Compound & Symmetry & Method & Direct optical absorption onset E_onset at 1 μm⁻¹ [eV] \\
\hline
triclinic Ga3In4S10 & P-1, no. 2 & ML-r2SCAN shifted to the HSE06 gap & 2.11 \\
triclinic Li2MnS(PO4)2(OH)2 & P-1, no. 2 & ML-r2SCAN+U shifted to the HSE06 gap & 7.25 \\
orthorhombic CsLiCeSe3 & Cmcm, no. 63 & ML-r2SCAN+rVV10 shifted to the HSE06 gap & 2.21 \\
triclinic Be3Ag4HgBi4F24 & P-1, no. 2 & ML-r2SCAN shifted to the HSE06 gap & 4.67 \\
KTlLi2F4 & I222 & ML-r2SCAN+rVV10 shifted to the HSE06 gap & 5.67 \\
rhombohedral LaCu3S3 & R-3, no. 148 & ML-r2SCAN shifted to the HSE06 gap & 2.50 \\
Ca7Ag2Al6F34 & C2/m & ML-r2SCAN shifted to the HSE06 gap & 7.21 \\
triclinic C3H9P3O3 & P-1, no. 2 & ML-r2SCAN+rVV10 shifted to the HSE06 gap & 6.04 \\
trigonal K3NiCd2F9 & P-3m1, no. 164 & ML-r2SCAN shifted to the HSE06 gap & 6.20 \\
hexagonal Ba4OF6 & P6_3mc, no. 186 & ML-r2SCAN shifted to the HSE06 gap & 5.59 \\
hexagonal F2CuSbS4 & P6_3/m, no. 176 & ML-r2SCAN shifted to the HSE06 gap & 1.86 \\
triclinic Cs7Mg8In2Au7S18 & P-1, no. 2 & ML-r2SCAN+rVV10 shifted to the HSE06 gap & 3.39 \\